Rough figures, taken from calculations and perturbed at random

When the Si-O pair (Si_Hf–O_i) in HfZrO4 (hafnium zirconate) (Pc) (atomically ordered alloy) is calculated with approximate HSE06 (remark: the host may rearrange around O_i(+2)), the binding energy (positive if they attract) (Si_Hf(0) + O_i(+2) → Si_Hf–O_i(+2)) is 1.65 eV.

We ran approximate HSE06 on diffusion of the Fe_Al-V_Al complex in AlAs (aluminium arsenide) (F-43m) (zinc-blende, charge state -3, unpaired electrons: 5) and found that its migration barrier (in all three dimensions) is 1.34 eV.

When the N-vacancy pair (N_O–V_In) in InGaZnO4 (indium gallium zinc oxide) (P2/m) (atomically ordered alloy) is calculated with approximate HSE06 (remark: the host may rearrange around v_In(0)), the binding energy (positive if they attract) (between neutral defects) is 3.5 eV.

We ran approximate HSE06 on the Ca-H pair (Ca_Hf–H_i) in m-hafnium(IV) oxide and found that its transition level above valence band (-1/-3) is 4.82 eV.

When the B-Be pair (B_Al–Be_Al) in 2H-aluminium nitride is calculated with approximate HSE06 (remark: the host may rearrange around B_Al–Be_Al(+1)), the binding energy (positive if they attract) (Fermi level at the valence band's top) is 0.3 eV.

When diffusion of interstitial Mn in Ga2O3 (gallium sesquioxide) (C2/m) (β-phase, charge state +2, unpaired electrons: 5) is calculated with approximate r2SCAN, the migration barrier (along [0 1 0]) is 0.83 eV.

When the B-N pair (B_Si–N_Si) in elemental silicon-I is calculated with approximate HSE06, the binding energy (positive if they attract) (between neutral defects) is 0.69 eV.

When the C-Y pair (C_O–Y_Al) in alpha-aluminum(III) oxide is calculated with approximate HSE06, the binding energy (positive if they attract) (C_O(0) + Y_Al(0) → C_O–Y_Al(0)) is 0.21 eV.

We ran approximate HSE06 on In migration by the vacancy mechanism in GaN (P63mc) (wurtzite, on Ga's site, paired with a vacancy of Ga, charge -3) and found that its migration barrier (within the (0 0 1) plane) is 2.43 eV.

We ran approximate HSE06 on the Hf-Si pair (Hf_Ge–Si_Ge) in alpha-quartz germanium(IV) oxide (P3_121) and found that its binding energy (positive if they attract) (Hf_Ge(+1) + Si_Ge(0) → Hf_Ge–Si_Ge(+1)) is -0.42 eV.

When the C-P pair (C_P–P_In) in zinc-blende indium monophosphide is calculated with approximate HSE06, the binding energy (positive if they attract) (between neutral defects) is 1.95 eV.

When diffusion of interstitial Ag in GaP (gallium monophosphide) (F-43m) (zinc-blende, charge state +1) is calculated with approximate r2SCAN, the migration barrier (in all three dimensions) is 0.03 eV.

We ran approximate HSE06 on the F-Si pair (F_O–Si_Y) in bixbyite yttrium sesquioxide and found that its binding energy (positive if they attract) (F_O(+1) + Si_Y(-1) → F_O–Si_Y(0)) is 0.83 eV.

When the H-H pair (H_i–H_i) in B1 magnesium monoxide is calculated with approximate HSE06, the transition level below conduction band (+2/0) is 3.17 eV.

We ran approximate HSE06 on interstitial O (O_i) in β-trisilicon tetranitride (remark: the host may rearrange around O_i(-2)) and found that its transition level below conduction band (0/-2) is 3.66 eV.

We ran approximate HSE06 on the Ga-N pair (Ga_Zr–N_O) in monoclinic zirconium(IV) oxide (P2_1/c) and found that its transition level above valence band (+2/-2) is 1.88 eV.

We ran approximate HSE06 on the P-P pair (P_Si–P_Si) in sinoite (disilicon dinitride oxide) and found that its transition level below conduction band (+2/0) is 3.65 eV.

We ran approximate HSE06 on the P-vacancy pair (P_C–V_Si) in 4H-carborundum (P6_3mc) (remark: P_C–v_Si(0) can rearrange into a lower defect; P_C–v_Si can rearrange into a lower defect; v_Si can rearrange into a lower defect) and found that its binding energy (positive if they attract) (P_C(+1) + v_Si(-1) → P_C–v_Si(0)) is 2.76 eV.

We ran approximate HSE06 on the C-C pair (C_Ge–C_Ge) in germanium-I and found that its binding energy (positive if they attract) (C_Ge(0) + C_Ge(0) + 3 e⁻ → C_Ge–C_Ge(-3)) is -0.58 eV.

When the H-O pair (H_i–O_i) in alpha-quartz silicon(IV) oxide (P3_221) is calculated with approximate HSE06, the binding energy (positive if they attract) (between neutral defects) is 3.79 eV.

We ran approximate HSE06 on the In-In pair (In_Sn–In_Sn) in α-tin(II) oxide (P4/nmm) and found that its binding energy (positive if they attract) (between neutral defects) is 0.76 eV.

When the Be-Se pair (Be_Ga–Se_As) in zinc-blende gallium monoarsenide (F-43m) is calculated with approximate HSE06, the binding energy (positive if they attract) (Fermi level at the valence band's top) is 0.41 eV.

When diffusion of interstitial N in Y3Al5O12 (yttrium aluminium garnet) (Ia-3d) (garnet, charge state -1) is calculated with approximate r2SCAN, the migration barrier (along [1 1 -1]) is 1.43 eV.

We ran approximate HSE06 on the Hf-vacancy pair (Hf_La–V_La) in hexagonal lanthanum sesquioxide (remark: Hf_La–v_La(-4) may not be converged) and found that its binding energy (positive if they attract) (Hf_La(-1) + v_La(-3) → Hf_La–v_La(-4)) is 0.36 eV.